{"formula": "LaMgPt", "sg": "Pnma", "xc": "ML-r2SCAN meta-GGA", "CIELAB lightness L*": 78.4}
{"formula": "Hf4Zr12C15", "sg": "Im-3m", "xc": "ML-r2SCAN meta-GGA", "CIELAB lightness L*": 70.2}
{"formula": "La6Hf28Al21V7Zn7", "sg": "P4/nbm", "xc": "ML-r2SCAN meta-GGA", "CIELAB lightness L*": 78.7}
{"formula": "InAgAuZn", "sg": "I-4m2", "xc": "ML-r2SCAN meta-GGA", "CIELAB lightness L*": 90.8}
{"formula": "Pd3P", "sg": "P21/m", "xc": "ML-r2SCAN meta-GGA", "CIELAB lightness L*": 77.1}
{"formula": "Y2Sc2Cu10Si2Ir", "sg": "P63/mmc", "xc": "ML-r2SCAN meta-GGA", "CIELAB lightness L*": 78.9}
{"formula": "Y6SbP2Se3", "sg": "C2/m", "xc": "ML-r2SCAN+rVV10", "CIELAB lightness L*": 52.4}
{"formula": "CuPd2Ga8", "sg": "Immm", "xc": "ML-r2SCAN meta-GGA", "CIELAB lightness L*": 87.6}
{"formula": "Ca2RuIrGe2", "sg": "Ibam", "xc": "ML-r2SCAN meta-GGA", "CIELAB lightness L*": 72.9}
{"formula": "Pr2Cu3Si5", "sg": "Ibam", "xc": "ML-r2SCAN meta-GGA", "CIELAB lightness L*": 79.6}
{"formula": "Fe6SnPo4Ru", "sg": "P63/mmc", "xc": "ML-r2SCAN+rVV10", "CIELAB lightness L*": 76.9}
{"formula": "MnCuSn2S4", "sg": "Fmm2", "xc": "ML-r2SCAN meta-GGA", "CIELAB lightness L*": 63.4}
{"formula": "Sr2Pd4AgAu3", "sg": "P-4m2", "xc": "ML-r2SCAN meta-GGA", "CIELAB lightness L*": 77.4}
{"formula": "Mg3NbAl4", "sg": "I4/mmm", "xc": "ML-r2SCAN meta-GGA", "CIELAB lightness L*": 81.3}
{"formula": "La3Au2Zn2Si4", "sg": "Immm", "xc": "ML-r2SCAN meta-GGA", "CIELAB lightness L*": 75.7}
{"formula": "Ba2AuZn3", "sg": "Cm", "xc": "ML-r2SCAN meta-GGA", "CIELAB lightness L*": 79.9}